Every entry in this file is a machine-learned estimate of what the listed functional would return, not a calculated or measured result. Some random noise has been added.

When an interface between BaGe6 and Si(110) containing a single In atom replacing Si (remark: an idealized interface) is treated with ML-estimated r2SCAN, the best-site segregation energy is about -2.0 eV.
Note that the ML-estimated r2SCAN+rVV10 film-substrate work of separation (including relaxation, with the impurity remaining on the surface where it is more stable) for the Ce(111)/TiSi2(111) (C54 structure) interface with an amount of S equivalent to 3/4 ML (remark: this method has passed no lab check, and failed one on pairs that react) is about 2.0 J/m².
Estimated best-site segregation energy for an interface between La and Si(001) containing the Sn-on-Si substitution (remark: an idealized interface) (ML-estimated r2SCAN): about -0.34 eV.
For the pairwise binding energy for SiGe (F-43m) with the Hf interstitial sitting right next to substitutional Hf on the Si site (remark: all defects neutral), the ML-estimated HSE06 value is 1.5 eV.
ML-estimated HSE06 puts the binding energy (energy released when two neutral defects form a neutral pair) for the nearest-neighbour configuration of Ca on the Si sublattice and Sr substituting for Si in Si (Fd-3m) at 2.3 eV.
Question: For the In(101)/tetragonal zirconia-type ZrO2(001) stack with 10.6 atoms/nm² of O between the layers (remark: this method failed a lab check: a work of adhesion's change between two substrates), what is the relaxed work of separation (cost per unit area of detaching the film, with the impurity on the more favourable face) in ML-estimated r2SCAN+rVV10? Answer: about 0.5 J/m².
